Values estimated by a neural network for known or invented materials (not calculations)

ML-hybrid DFT (HSE06) predicts that amorphous Si78Sm22 oxynitride with 18% N (remark: a learned potential made the glass) has an estimated gap with tail states of 4.72 eV.